# Approximate values from a learned model for known or invented materials (not simulated directly)

ML-r2SCAN predicts that orthorhombic Th3Cu4In2 (Pmm2, orthorhombic) has an average interband ε₂ between 800 and 2500 nm of 44.0.
ML-r2SCAN gives Ti2TaB (Cmcm) an average interband ε₂ between 800 and 2500 nm of 36.2.
ML-r2SCAN gives cubic NiRuCuGe (F-43m, cubic) an average interband ε₂ between 800 and 2500 nm of 29.7.
ML-r2SCAN predicts that orthorhombic Ni5RhAu6 (Cmmm, orthorhombic) has an average interband ε₂ between 800 and 2500 nm of 46.6.
ML-r²SCAN+rVV10 gives tetragonal BaBi2Zn2O4Te2 (I4/mmm, tetragonal) an average interband ε₂ between 800 and 2500 nm of 1.7.
ML-r2SCAN predicts that tetragonal ZnIn2Ir8 (P4/mmm, tetragonal) has an average interband ε₂ between 800 and 2500 nm of 69.1.
ML-r2SCAN gives tetragonal MgZr2Al2 (P4/mbm, tetragonal) an average interband ε₂ between 800 and 2500 nm of 35.6.
ML-r2SCAN gives tetragonal Y2Pt7CdSi3 (I-4m2, tetragonal) an average interband ε₂ between 800 and 2500 nm of 38.8.
ML-r2SCAN gives tetragonal CdAl8 (I4/mmm, tetragonal) an average interband ε₂ between 800 and 2500 nm of 64.3.
ML-r2SCAN predicts that hexagonal Lu2Cu2Si3GeIr2 (P-6m2, hexagonal) has an average interband ε₂ between 800 and 2500 nm of 28.2.
ML-r2SCAN gives trigonal Hf14Zr7Co20Cu10 (P-31m, trigonal) an average interband ε₂ between 800 and 2500 nm of 42.6.
ML-r²SCAN+U gives rhombohedral Li2FeRa3O8 (R-3m, rhombohedral) an average interband ε₂ between 800 and 2500 nm of 3.8.
ML-r2SCAN predicts that Ba2Pt6SnGe (R-3m) has an average interband ε₂ between 800 and 2500 nm of 31.6.
ML-r2SCAN gives tetragonal AgNb5Ni2 (P-4m2, tetragonal) an average interband ε₂ between 800 and 2500 nm of 67.7.
ML-r2SCAN gives LaYSc (P3m1) an average interband ε₂ between 800 and 2500 nm of 46.2.
ML-r²SCAN+rVV10 gives Ba4B2Bi5 (Cm) an average interband ε₂ between 800 and 2500 nm of 12.3.
ML-r²SCAN+rVV10 gives SrAu2ScAs (P4/nmm) an average interband ε₂ between 800 and 2500 nm of 17.7.
ML-r2SCAN gives hexagonal NaMn2Al9 (P6/mmm, hexagonal) an average interband ε₂ between 800 and 2500 nm of 30.3.
ML-r²SCAN+rVV10 predicts that tetragonal SrZr4Se8 (I-42d, tetragonal) has an average interband ε₂ between 800 and 2500 nm of 2.3.
ML-r2SCAN predicts that Cu3Mo8Pd21Rh4 (P-3) has an average interband ε₂ between 800 and 2500 nm of 74.0.
ML-r2SCAN predicts that hexagonal Ca7LaAl2In14Rh8 (P6_3/mmc, hexagonal) has an average interband ε₂ between 800 and 2500 nm of 37.5.
ML-r2SCAN gives monoclinic Y21Ta3TiIn7Rh14 (P2_1/c, monoclinic) an average interband ε₂ between 800 and 2500 nm of 38.4.
ML-r2SCAN predicts that orthorhombic Sc6Zr5Pd (Immm, orthorhombic) has an average interband ε₂ between 800 and 2500 nm of 45.0.
ML-r2SCAN predicts that orthorhombic In3NiS2 (Immm, orthorhombic) has an average interband ε₂ between 800 and 2500 nm of 18.5.